Estimates, from a fitted model

For each compound: ML-estimated conductivity effective mass of electrons [m_e]; ML-estimated band gap [electron volts]
La₂HgS₄ (Pnma, no. 62) | 0.51 2.34
Cd₁.₁₅Al₁.₅₃Ga₀.₁₇Sn₀.₁₅O₄ | 0.388 4.41
Ga₃SbSe₃ | 0.179 1.34
Cd₁.₄₅Y₀.₇₅In₀.₃₅Sn₀.₄₅O₄ | 0.292 3.16
Pb₀.₉₈In₀.₀₂Se | 0.053 0.26
NbS(AsS₄) | 1.14 1.72
Ba3N2 | 0.378 0.82
germanium(II) oxide | 0.441 1.97